Machine-learning estimates, not calculations

Ccce AuSn4(110) on Fm-3m NbN(100)
functional: ML-r²SCAN+rVV10
W_sep: 1 J/m2

Pm-3m TlBr(110) on R-3m CuAlO2(01-12)
functional: ML-r²SCAN+rVV10
W_sep: 0.5 J/m2

cubic magnesium aluminate (111) with a L12 NbRh₃(110) overlayer
functional: ML-r²SCAN+rVV10
remark: this method failed a lab check: work of separation
W_sep: 2.9 J/m2

Pm-3m VIr3(110) on C2/m Al2O3(100)
functional: ML-r²SCAN+rVV10
remark: this method failed a lab check: work of separation
W_sep: 1.3 J/m2

cubic SnF₃(100) with a tetragonal silver aluminum selenide (101) overlayer
functional: ML-r²SCAN+rVV10
W_sep: 0.6 J/m2

I4/mmm Gd2BiO2(103) on I4/mcm SrS2(112)
functional: ML-r²SCAN+rVV10
remark: this method failed a lab check: work of separation
W_sep: 1.3 J/m2

tetragonal titanium aluminide (101) with a CrB-type nickel monoboride (010) overlayer
functional: ML-r²SCAN+rVV10
W_sep: 3.5 J/m2

rhombohedral sodium azide (112̄0) with a hexagonal magnesium(101̄0) overlayer
functional: ML-r²SCAN+rVV10
remark: this method failed a lab check: work of separation
W_sep: 0.5 J/m2